# A fitted model's guesses for possibly hypothetical materials

Calculations on crystalline W3SiC4 in contact with a-ZrO2 with ML-DFT-r2SCAN (remark: a learned potential made the glass) yield an unrelaxed W_sep of 1.8 J m-2.
With ML-r²SCAN+rVV10, we obtain for rhombohedral Bi3InTe6 (#160) (T = 300 K) a lattice thermal conductivity κ_pure of isotopically pure material of 0.8 W/(m·K).